# ML estimates for known or invented materials (not calculations)

Compound	Space group	Functional	Result
SrGa4Se7	C2	ML-r2SCAN meta-GGA	band gap E_g neglecting spin-orbit coupling (r2SCAN) 2.20 eV
hexagonal SrCeN₂	P6₃/mmc	ML-r2SCAN meta-GGA	specific isochoric heat capacity c_v at T = 298 K 0.345 J/(g K)
triclinic C₁₀H₆Cl₄FeOS₂	P1̄	ML-r2SCAN+rVV10	valence-band separation E_v1 − E_v2 0.056 eV
Y3Pd3Ag8	Immm	ML-r2SCAN meta-GGA	real part of the dielectric constant at a wavelength of 633 nm -8.0